Estimates, from a fitted model

compound | ML-estimated bandgap [eV]
SbYO4 | 4.3
Li0.8Mg0.2Ge1.8Ga0.2N3 | 3.8
Ba0.96Li2Tl0.04SnS4 | 3.0
Zn0.22Mn0.78Ga2Se4 | 2.5
Fe0.95Mn0.05Cl3 | 2.1
MgZn3Se4 | 3.0
Rb2SiAg2Se4 | 2.5
PrSe4P12 | 1.5
Sr3MnB2Te2O6 | 2.3
Cd0.3Ga0.7Sb0.95Te0.05 | 0.58
Cs2Se | 3.3
Bi1.7La0.3I4O13 | 3.5
Nb2Y2SrO9 (Cmc21) | 4.2
Gd3InS6 | 1.9
Lu1.9Yb0.1CdS4 | 2.5
CuCI0.01ON0.85Cl0.15 | 3.6
Ba2IN | 1.9
MgBeZn2SnSe6 | 2.1
NaBPO4F | 7.9
La3Ni0.94Co0.06GaSe7 | 1.3
SrGaSiCl | 1.2
NaEuBr3 | 3.1
Hg2GeS4 | 2.2
ZnCu1.4Ag0.6GeS4 | 2.2